Task: estimate the ML-DFT (r2SCAN) result for Rb8Cu9Te6As7S16 [P-1].
Answer: bulk elastic modulus 20.5 GPa

Q: What does ML-DFT (r2SCAN) give for Hf2Ti3As5 [R-3m]?
A: The bulk elastic modulus is 126 GPa.